Read every value below as a machine-learned estimate of what the stated method would give, not as a calculation or measurement. Some random noise has been added.

The value we adopt for the ML-estimated HSE06 binding energy of a single S interstitial adjacent to an extra Fe atom between lattice sites in bulk 2H-WS2 (remark: all defects neutral) is 1.11 eV.
Density functional theory with ML-estimated HSE06 puts the binding energy (cost of moving the two defects far apart, all species neutral) for the As vacancy and Pt occupying one Ga site side by side in zinc-blende GaAs at 1.9 eV.
[ML-estimated HSE06] The neutral-pair binding energy for an extra vanadium atom between lattice sites and the Pd-on-Ga substitution on neighbouring sites in β-Ga2O3 is 3.2 eV.
Our ML-estimated HSE06 estimate of the neutral-pair binding energy (positive when the pair is more stable than its separate neutral parts) for interstitial Co in the first coordination shell of an interstitial B atom in bulk 2H-WSe2 is about 1.0 eV.
The ML-estimated HSE06 number for the binding energy (energy released when two neutral defects form a neutral pair) of a defect pair in Al2O3 (R-3c) with an interstitial Pd atom next to the Bi-on-O substitution is 5.8 eV.
ML-estimated HSE06 pairing energy (isolated neutral defects minus neutral pair, positive if bound) for Al at a site normally held by Hf and the B_Hf substitutional defect in adjacent positions in the HfO2 (Pca21) lattice: 1.03 eV.
[ML-estimated HSE06] The binding energy (cost of moving the two defects far apart, all species neutral) for the Bi-on-Zr substitution and the Zr monovacancy side by side in Hf0.5Zr0.5O2 in hafnia's polar orthorhombic form, with Hf and Zr in alternate (001) planes is 3.3 eV.
